Properties predicted by machine learning for known or invented materials

We ran ML-r²SCAN+rVV10 with HSE06 band edges on tetragonal In2S3(001) grown on cubic Si(100), fit 2 and found that its valence-band offset (In2S3 minus Si) is -1.23 eV.
We ran ML-r²SCAN+rVV10 with HSE06 band edges on cubic PbS(100) grown on monoclinic TaON(11-1) and found that its valence-band offset (PbS minus TaON) is 2.11 eV.
When Fm-3m Ar(110) on P-3m1 CaZn2P2(10-11) is calculated with ML-r²SCAN+rVV10 with HSE06 band edges, the valence-band offset (Ar minus CaZn2P2) is -7.06 eV.
When trigonal SrMg2Bi2(0001) grown on cubic Na2Se(110), fit 2 is calculated with ML-r²SCAN+rVV10 with HSE06 band edges, the valence-band offset (SrMg2Bi2 minus Na2Se) is 2.50 eV.
We ran ML-r²SCAN+rVV10 with HSE06 band edges on cubic Li2S(111) grown on TiO2(110) [P42/mnm] and found that its valence-band offset (Li2S minus TiO2) is 2.11 eV.
When orthorhombic Sr3Sn2O7(100) grown on cubic BaSnO3(100), fit 2 is calculated with ML-r²SCAN+rVV10 with HSE06 band edges, the valence-band offset (Sr3Sn2O7 minus BaSnO3) is 0.08 eV.
We ran ML-r²SCAN+rVV10 with HSE06 band edges on SiO2(001) [P41212] grown on cubic CaSe(100) and found that its valence-band offset (SiO2 minus CaSe) is -3.27 eV.
When cubic Sc2O3(110) grown on orthorhombic BaZnOS(110) is calculated with ML-r²SCAN+rVV10 with HSE06 band edges, the valence-band offset (Sc2O3 minus BaZnOS) is -1.94 eV.
We ran ML-r²SCAN+rVV10 with HSE06 band edges on cubic ZrO2(110) grown on hexagonal CaP(10-10) and found that its valence-band offset (ZrO2 minus CaP) is -3.91 eV.
When cubic SrF2(111) grown on orthorhombic GdGaO3(110) is calculated with ML-r²SCAN+rVV10 with HSE06 band edges (remark: 4f levels left out), the valence-band offset (SrF2 minus GdGaO3) is -2.37 eV.
When hexagonal BN(0001) grown on cubic ScPtSb(110), fit 2 is calculated with ML-r²SCAN+rVV10 with HSE06 band edges, the valence-band offset (BN minus ScPtSb) is -3.48 eV.
We ran ML-r²SCAN+rVV10 with HSE06 band edges on R-3m RbLuO2(10-14) on Fd-3m BeCr2O4(110) and found that its valence-band offset (RbLuO2 minus BeCr2O4) is 0.08 eV.
We ran ML-r²SCAN+rVV10 with HSE06 band edges on monoclinic HfZrO4(001) [ferroelectric hafnia (100)] grown on 4H SiC(11-20) and found that its valence-band offset (HfZrO4 minus SiC) is -2.48 eV.
We ran ML-r²SCAN+rVV10 with HSE06 band edges on R-3m Bi2Se3(0001) on P3221 SiO2(10-10) and found that its valence-band offset (Bi2Se3 minus SiO2) is 3.35 eV.
When tetragonal SnO2(110) grown on tetragonal Ba4Sb2O(001), fit 2 is calculated with ML-r²SCAN+rVV10 with HSE06 band edges, the valence-band offset (SnO2 minus Ba4Sb2O) is -3.41 eV.
We ran ML-r²SCAN+rVV10 with HSE06 band edges on orthorhombic AlO2H(100) grown on hexagonal CuI(11-20) and found that its valence-band offset (AlO2H minus CuI) is -2.95 eV.